Estimated by a model fitted to DFT

At the ML-r²SCAN+rVV10 level, RbSmSe₂ (0001) with a BaTe₂ (100) overlayer shows a work of separation of 0.44 J/m². At the ML-r²SCAN+rVV10 level, I4/mcm Cr5B3(101) on Pm-3m HoHg(100) shows a work of separation of 3.93 J/m².